Predictions of a model fitted to DFT for known or invented materials (not calculations):

## ordered MnZnTe0.25Se0.875S0.875 (No. 8)
ML-r²SCAN results
average linear thermal expansion coefficient at 300 K: 6.3 ppm/°C

## La2NdO3 (No. 164)
ML-r2SCAN+rVV10, quasi-harmonic to first order results
mean linear thermal expansion coefficient at 300 K from r2SCAN: 9.7 ppm/°C

## La2Ga2Sn3 (No. 12)
ML-r2SCAN, quasi-harmonic to first order results
mean linear thermal expansion coefficient at 300 K from r2SCAN: 14.2 ppm/°C

## KGaPo2 (No. 140)
ML-r²SCAN results
average linear thermal expansion coefficient at 300 K: 26.7 ppm/°C

## Sc9Ga2Ag7Pd11 (No. 89)
ML-r²SCAN results
average linear thermal expansion coefficient at 300 K: 13.8 ppm/°C

## YCu2O4 (No. 15)
ML-r²SCAN results
average linear thermal expansion coefficient at 300 K: 7.0 ppm/°C

## ordered Mg2Ge0.5Sn0.5 (No. 166)
ML-r2SCAN, quasi-harmonic to first order results
mean linear thermal expansion coefficient at 300 K from r2SCAN: 15.4 ppm/°C

## Nb5VMoW3 (No. 190)
ML-r²SCAN results
average linear thermal expansion coefficient at 300 K: 5.9 ppm/°C

## Sr4Ta2O9 (P63/m)
ML-r²SCAN results
average linear thermal expansion coefficient at 300 K: 8.9 ppm/°C

## YSc4Ti4Al3O20 (No. 156)
ML-r2SCAN, quasi-harmonic to first order results
mean linear thermal expansion coefficient at 300 K from r2SCAN: 6.6 ppm/°C

## Lu2Cr7O9 (No. 148)
ML-r2SCAN, quasi-harmonic to first order results
mean linear thermal expansion coefficient at 300 K from r2SCAN: 7.3 ppm/°C

## potassium hexafluorohafnate (No. 225)
ML-r²SCAN results
average linear thermal expansion coefficient at 300 K: 31.2 ppm/°C

## Zn21O24P5 (No. 149)
ML-r2SCAN, quasi-harmonic to first order results
mean linear thermal expansion coefficient at 300 K from r2SCAN: 6.6 ppm/°C

## BaMgCo2Ni2 (No. 44)
ML-r2SCAN, quasi-harmonic to first order results
mean linear thermal expansion coefficient at 300 K from r2SCAN: 14.2 ppm/°C

## LiNb2CuO4 (No. 14)
ML-r²SCAN results
average linear thermal expansion coefficient at 300 K: 8.1 ppm/°C

## diyttrium carbide (No. 164)
ML-r²SCAN results
average linear thermal expansion coefficient at 300 K: 7.5 ppm/°C

## ZrNb2Ga2O10 (No. 65)
ML-r2SCAN, quasi-harmonic to first order results
mean linear thermal expansion coefficient at 300 K from r2SCAN: 6.0 ppm/°C

## Cs5InTe4 (I-42m)
ML-r2SCAN+rVV10, quasi-harmonic to first order results
mean linear thermal expansion coefficient at 300 K from r2SCAN: 25.6 ppm/°C

## Eu2AgBiW2O11 (No. 1)
ML-r²SCAN results
average linear thermal expansion coefficient at 300 K: 8.5 ppm/°C

## In6WO12 (R-3)
ML-r²SCAN results
average linear thermal expansion coefficient at 300 K: 7.6 ppm/°C

## CoAl2Si (No. 19)
ML-r2SCAN, quasi-harmonic to first order results
mean linear thermal expansion coefficient at 300 K from r2SCAN: 9.6 ppm/°C

## Sr4MgIn (No. 123)
ML-r2SCAN, quasi-harmonic to first order results
mean linear thermal expansion coefficient at 300 K from r2SCAN: 19.6 ppm/°C

## Ti6Nb4Al5Ru5 (P63/mmc)
ML-r²SCAN results
average linear thermal expansion coefficient at 300 K: 7.2 ppm/°C

## Sc4BC7 (No. 139)
ML-r2SCAN, quasi-harmonic to first order results
mean linear thermal expansion coefficient at 300 K from r2SCAN: 7.3 ppm/°C

## KLiTlFeF6 (No. 216)
ML-r2SCAN, quasi-harmonic to first order results
mean linear thermal expansion coefficient at 300 K from r2SCAN: 36.2 ppm/°C

## Cu5Ca (No. 216)
ML-r2SCAN, quasi-harmonic to first order results
mean linear thermal expansion coefficient at 300 K from r2SCAN: 17.8 ppm/°C

## Cs2YBiTe (Pbcm)
ML-r2SCAN+rVV10 results
average linear thermal expansion coefficient at 300 K: 20.9 ppm/°C

## La6Co2N (No. 12)
ML-r²SCAN results
average linear thermal expansion coefficient at 300 K: 9.5 ppm/°C

## TiVPtW (No. 216)
ML-r2SCAN, quasi-harmonic to first order results
mean linear thermal expansion coefficient at 300 K from r2SCAN: 7.0 ppm/°C

## ZnGeSbP (No. 24)
ML-r2SCAN, quasi-harmonic to first order results
mean linear thermal expansion coefficient at 300 K from r2SCAN: 7.4 ppm/°C

## GeCuGa (No. 107)
ML-r2SCAN, quasi-harmonic to first order results
mean linear thermal expansion coefficient at 300 K from r2SCAN: 21.2 ppm/°C

## Ca2Ag4Zn5 (No. 69)
ML-r²SCAN results
average linear thermal expansion coefficient at 300 K: 19.8 ppm/°C